{"formula": "InₓGa₁₋ₓAs (x = 0.25)/Al₀.₀₆₂₅Ga₀.₉₃₇₅As₀.₄₃₇₅Sb₀.₅₆₂₅, pseudomorphic on GaAs(001)", "xc": "ML-HSE06 with spin–orbit coupling", "remark": "this method failed a lab check", "band offset CBM(Al₀.₀₆₂₅Ga₀.₉₃₇₅As₀.₄₃₇₅Sb₀.₅₆₂₅) − CBM(In₀.₂₅Ga₀.₇₅As) [eV]": 0.47}
{"formula": "In0.3125Ga0.6875As/GaAs0.3125Sb0.6875 on GaP(110)", "xc": "ML-HSE06 with spin–orbit coupling", "remark": "this method failed a lab check", "band offset CBM(GaAs₀.₃₁₂₅Sb₀.₆₈₇₅) − CBM(In₀.₃₁₂₅Ga₀.₆₈₇₅As) [eV]": 0.06}
{"formula": "AlₓGa₁₋ₓSb (x = 0.9375)/AlSb, pseudomorphic on GaSb(001)", "xc": "ML-HSE06 with spin–orbit coupling", "remark": "this method failed a lab check", "band offset CBM(AlSb) − CBM(Al₀.₉₃₇₅Ga₀.₀₆₂₅Sb) [eV]": 0.00}
{"formula": "In0.6875Al0.3125As0.25Sb0.75/GaAs0.25P0.6875Sb0.0625 on AlAs0.5P0.5(001)", "xc": "ML-HSE06 with spin–orbit coupling", "remark": "this method failed a lab check", "band offset CBM(GaAs₀.₂₅P₀.₆₈₇₅Sb₀.₀₆₂₅) − CBM(In₀.₆₈₇₅Al₀.₃₁₂₅As₀.₂₅Sb₀.₇₅) [eV]": 0.54}
{"formula": "In₀.₄₃₇₅Ga₀.₅₆₂₅As₀.₄₃₇₅Sb₀.₅₆₂₅/In₀.₃₇₅Al₀.₂₅Ga₀.₃₇₅Sb, pseudomorphic on GaSb(110)", "xc": "ML-HSE06 with spin–orbit coupling", "remark": "this method failed a lab check", "band offset CBM(In₀.₃₇₅Al₀.₂₅Ga₀.₃₇₅Sb) − CBM(In₀.₄₃₇₅Ga₀.₅₆₂₅As₀.₄₃₇₅Sb₀.₅₆₂₅) [eV]": 0.70}
{"formula": "In₀.₆₂₅Al₀.₃₇₅As₀.₄₃₇₅Sb₀.₅₆₂₅/InP₁₋ₓSbₓ (x = 0.3125), pseudomorphic on GaSb(110)", "xc": "ML-HSE06 with spin–orbit coupling", "remark": "this method failed a lab check", "band offset CBM(InP₀.₆₈₇₅Sb₀.₃₁₂₅) − CBM(In₀.₆₂₅Al₀.₃₇₅As₀.₄₃₇₅Sb₀.₅₆₂₅) [eV]": -0.46}
{"formula": "In0.5625Ga0.4375As/In0.125Al0.3125Ga0.5625As on GaP(110)", "xc": "ML-HSE06 with spin–orbit coupling", "remark": "this method failed a lab check", "band offset CBM(In₀.₁₂₅Al₀.₃₁₂₅Ga₀.₅₆₂₅As) − CBM(In₀.₅₆₂₅Ga₀.₄₃₇₅As) [eV]": 0.46}
{"formula": "In0.1875Al0.8125As0.4375P0.5625/AlAs on GaAs0.875Sb0.125(001)", "xc": "ML-HSE06 with spin–orbit coupling", "remark": "this method failed a lab check", "band offset CBM(AlAs) − CBM(In₀.₁₈₇₅Al₀.₈₁₂₅As₀.₄₃₇₅P₀.₅₆₂₅) [eV]": 0.11}
{"formula": "AlₓGa₁₋ₓSb (x = 0.5)/CdₓMg₁₋ₓS (x = 0.8125), pseudomorphic on In₀.₇₅Al₀.₂₅As(001)", "xc": "ML-HSE06 with spin–orbit coupling", "remark": "this method failed a lab check", "band offset CBM(Cd₀.₈₁₂₅Mg₀.₁₈₇₅S) − CBM(Al₀.₅Ga₀.₅Sb) [eV]": -0.86}
{"formula": "MgS₁₋ₓSeₓ (x = 0.9375)/In₀.₅Al₀.₅As₀.₁₂₅P₀.₈₇₅, pseudomorphic on InP(110)", "xc": "ML-HSE06 with spin–orbit coupling", "remark": "this method failed a lab check", "band offset CBM(In₀.₅Al₀.₅As₀.₁₂₅P₀.₈₇₅) − CBM(MgS₀.₀₆₂₅Se₀.₉₃₇₅) [eV]": -0.32}
{"formula": "Ge/Si₁₋ₓGeₓ (x = 0.1875), pseudomorphic on Si(001)", "xc": "ML-HSE06 with spin–orbit coupling", "remark": "this method failed a lab check", "band offset CBM(Si₀.₈₁₂₅Ge₀.₁₈₇₅) − CBM(Ge) [eV]": -0.34}
{"formula": "In₀.₈₁₂₅Al₀.₁₈₇₅As₀.₁₈₇₅P₀.₈₁₂₅/InₓGa₁₋ₓP (x = 0.75), pseudomorphic on InP(001)", "xc": "ML-HSE06 with spin–orbit coupling", "remark": "this method failed a lab check", "band offset CBM(In₀.₇₅Ga₀.₂₅P) − CBM(In₀.₈₁₂₅Al₀.₁₈₇₅As₀.₁₈₇₅P₀.₈₁₂₅) [eV]": -0.11}
{"formula": "InP/In0.25Al0.75As on In0.625Al0.375As(001)", "xc": "ML-HSE06 with spin–orbit coupling", "remark": "this method failed a lab check", "band offset CBM(In₀.₂₅Al₀.₇₅As) − CBM(InP) [eV]": 0.51}
{"formula": "AlₓGa₁₋ₓSb (x = 0.9375)/InₓGa₁₋ₓAs (x = 0.9375), pseudomorphic on InP(001)", "xc": "ML-HSE06 with spin–orbit coupling", "remark": "this method failed a lab check", "band offset CBM(In₀.₉₃₇₅Ga₀.₀₆₂₅As) − CBM(Al₀.₉₃₇₅Ga₀.₀₆₂₅Sb) [eV]": -1.05}
{"formula": "InₓAl₁₋ₓSb (x = 0.5)/AlₓGa₁₋ₓSb (x = 0.875), pseudomorphic on GaSb(001)", "xc": "ML-HSE06 with spin–orbit coupling", "remark": "this method failed a lab check", "band offset CBM(Al₀.₈₇₅Ga₀.₁₂₅Sb) − CBM(In₀.₅Al₀.₅Sb) [eV]": 0.08}
{"formula": "InₓGa₁₋ₓAs (x = 0.5625)/InP, pseudomorphic on In₀.₆₈₇₅Ga₀.₃₁₂₅P(001)", "xc": "ML-HSE06 with spin–orbit coupling", "remark": "this method failed a lab check", "band offset CBM(InP) − CBM(In₀.₅₆₂₅Ga₀.₄₃₇₅As) [eV]": 0.28}
{"formula": "In₀.₁₂₅Al₀.₈₇₅As₀.₅P₀.₅/GaP₁₋ₓSbₓ (x = 0.0625), pseudomorphic on GaAs(110)", "xc": "ML-HSE06 with spin–orbit coupling", "remark": "this method failed a lab check", "band offset CBM(GaP₀.₉₃₇₅Sb₀.₀₆₂₅) − CBM(In₀.₁₂₅Al₀.₈₇₅As₀.₅P₀.₅) [eV]": 0.10}
{"formula": "Si/Si0.96875Ge0.03125 on Si0.1875Ge0.8125(001)", "xc": "ML-HSE06 with spin–orbit coupling", "remark": "this method failed a lab check", "band offset CBM(Si₀.₉₆₈₇₅Ge₀.₀₃₁₂₅) − CBM(Si) [eV]": 0.02}
{"formula": "InAs₁₋ₓSbₓ (x = 0.1875)/In₀.₇₅Al₀.₀₆₂₅Ga₀.₁₈₇₅As₀.₈₇₅Sb₀.₁₂₅, pseudomorphic on InAs(001)", "xc": "ML-HSE06 with spin–orbit coupling", "remark": "this method failed a lab check", "band offset CBM(In₀.₇₅Al₀.₀₆₂₅Ga₀.₁₈₇₅As₀.₈₇₅Sb₀.₁₂₅) − CBM(InAs₀.₈₁₂₅Sb₀.₁₈₇₅) [eV]": 0.06}
{"formula": "Al₀.₃₇₅Ga₀.₆₂₅As₀.₃₇₅P₀.₆₂₅/InₓGa₁₋ₓP (x = 0.6875), pseudomorphic on In₀.₀₆₂₅Al₀.₉₃₇₅As(001)", "xc": "ML-HSE06 with spin–orbit coupling", "remark": "this method failed a lab check", "band offset CBM(In₀.₆₈₇₅Ga₀.₃₁₂₅P) − CBM(Al₀.₃₇₅Ga₀.₆₂₅As₀.₃₇₅P₀.₆₂₅) [eV]": -0.14}
{"formula": "In₀.₆₈₇₅Ga₀.₃₁₂₅As₀.₈₁₂₅P₀.₁₈₇₅/InₓGa₁₋ₓAs (x = 0.9375), pseudomorphic on In₀.₅Al₀.₅As(001)", "xc": "ML-HSE06 with spin–orbit coupling", "remark": "this method failed a lab check", "band offset CBM(In₀.₉₃₇₅Ga₀.₀₆₂₅As) − CBM(In₀.₆₈₇₅Ga₀.₃₁₂₅As₀.₈₁₂₅P₀.₁₈₇₅) [eV]": -0.16}
{"formula": "InₓGa₁₋ₓAs (x = 0.1875)/AlAs₁₋ₓSbₓ (x = 0.6875), pseudomorphic on In₀.₄₃₇₅Al₀.₅₆₂₅As(001)", "xc": "ML-HSE06 with spin–orbit coupling", "remark": "this method failed a lab check", "band offset CBM(AlAs₀.₃₁₂₅Sb₀.₆₈₇₅) − CBM(In₀.₁₈₇₅Ga₀.₈₁₂₅As) [eV]": 0.71}
{"formula": "In₀.₅Al₀.₅As₀.₈₇₅Sb₀.₁₂₅/InSb, pseudomorphic on GaSb(110)", "xc": "ML-HSE06 with spin–orbit coupling", "remark": "this method failed a lab check", "band offset CBM(InSb) − CBM(In₀.₅Al₀.₅As₀.₈₇₅Sb₀.₁₂₅) [eV]": 0.36}
{"formula": "Si₁₋ₓGeₓ (x = 0.9375)/AlP, pseudomorphic on GaAs(001)", "xc": "ML-HSE06 with spin–orbit coupling", "remark": "this method failed a lab check", "band offset CBM(AlP) − CBM(Si₀.₀₆₂₅Ge₀.₉₃₇₅) [eV]": -0.45}
{"formula": "In₀.₆₈₇₅Ga₀.₃₁₂₅As₀.₅₆₂₅Sb₀.₄₃₇₅/In₀.₈₁₂₅Al₀.₁₈₇₅As₀.₆₈₇₅Sb₀.₃₁₂₅, pseudomorphic on InAs(110)", "xc": "ML-HSE06 with spin–orbit coupling", "remark": "this method failed a lab check", "band offset CBM(In₀.₈₁₂₅Al₀.₁₈₇₅As₀.₆₈₇₅Sb₀.₃₁₂₅) − CBM(In₀.₆₈₇₅Ga₀.₃₁₂₅As₀.₅₆₂₅Sb₀.₄₃₇₅) [eV]": 0.07}
{"formula": "ZnSe/Hg0.4375Zn0.5625S on Cd0.125Mg0.875S0.9375Se0.0625(001)", "xc": "ML-HSE06 with spin–orbit coupling", "remark": "this method failed a lab check", "band offset CBM(Hg₀.₄₃₇₅Zn₀.₅₆₂₅S) − CBM(ZnSe) [eV]": -0.91}
{"formula": "In₀.₃₇₅Ga₀.₆₂₅As₀.₄₃₇₅Sb₀.₅₆₂₅/In₀.₈₇₅Ga₀.₁₂₅As₀.₅P₀.₅, pseudomorphic on InP(110)", "xc": "ML-HSE06 with spin–orbit coupling", "remark": "this method failed a lab check", "band offset CBM(In₀.₈₇₅Ga₀.₁₂₅As₀.₅P₀.₅) − CBM(In₀.₃₇₅Ga₀.₆₂₅As₀.₄₃₇₅Sb₀.₅₆₂₅) [eV]": -0.30}
{"formula": "AlₓGa₁₋ₓN (x = 0.4375)/InₓAl₁₋ₓN (x = 0.0625), pseudomorphic on GaN(0001)", "xc": "ML-HSE06 with spin–orbit coupling", "remark": "this method failed a lab check", "band offset CBM(In₀.₀₆₂₅Al₀.₉₃₇₅N) − CBM(Al₀.₄₃₇₅Ga₀.₅₆₂₅N) [eV]": 0.48}
{"formula": "GaAs/InAs₁₋ₓPₓ (x = 0.5625), pseudomorphic on GaAs(110)", "xc": "ML-HSE06 with spin–orbit coupling", "remark": "this method failed a lab check", "band offset CBM(InAs₀.₄₃₇₅P₀.₅₆₂₅) − CBM(GaAs) [eV]": -0.28}
{"formula": "Al₀.₅₆₂₅Ga₀.₄₃₇₅As₀.₄₃₇₅Sb₀.₅₆₂₅/InAs₁₋ₓPₓ (x = 0.625), pseudomorphic on InP(001)", "xc": "ML-HSE06 with spin–orbit coupling", "remark": "this method failed a lab check", "band offset CBM(InAs₀.₃₇₅P₀.₆₂₅) − CBM(Al₀.₅₆₂₅Ga₀.₄₃₇₅As₀.₄₃₇₅Sb₀.₅₆₂₅) [eV]": -0.91}
{"formula": "MgS₁₋ₓSeₓ (x = 0.0625)/In₀.₁₂₅Ga₀.₈₇₅As₀.₇₅P₀.₂₅, pseudomorphic on GaAs(001)", "xc": "ML-HSE06 with spin–orbit coupling", "remark": "this method failed a lab check", "band offset CBM(In₀.₁₂₅Ga₀.₈₇₅As₀.₇₅P₀.₂₅) − CBM(MgS₀.₉₃₇₅Se₀.₀₆₂₅) [eV]": -0.54}
{"formula": "InₓGa₁₋ₓAs (x = 0.75)/InAs₁₋ₓPₓ (x = 0.9375), pseudomorphic on GaAs(001)", "xc": "ML-HSE06 with spin–orbit coupling", "remark": "this method failed a lab check", "band offset CBM(InAs₀.₀₆₂₅P₀.₉₃₇₅) − CBM(In₀.₇₅Ga₀.₂₅As) [eV]": 0.37}